Learned estimates of DFT results for real and hypothetical materials

| crystal | method | result |
|---|---|---|
| Fd-3m Ge(110) on Pn-3m Cu2O(110) | ML-r²SCAN+rVV10 with HSE06 band edges | valence band offset of Ge with respect to Cu₂O 1.09 eV |
| MgS(100) [Fm3̄m] on a ZnS(0001)A [P6₃mc] [4H polytype] substrate, coincidence cell 2 | ML-r²SCAN+rVV10 with HSE06 band edges | valence band offset of MgS with respect to ZnS 0.05 eV |
| SiGe(110) [F4̄3m] on a Mg₂GeO₄(110) [Fd3̄m] substrate | ML-r²SCAN+rVV10 with HSE06 band edges | valence band offset of SiGe with respect to Mg₂GeO₄ 3.62 eV |
| P21/m TiS3(001) on P42/nmc ZrO2(101) | ML-r²SCAN+rVV10 with HSE06 band edges | valence band offset of TiS₃ with respect to ZrO₂ 1.87 eV |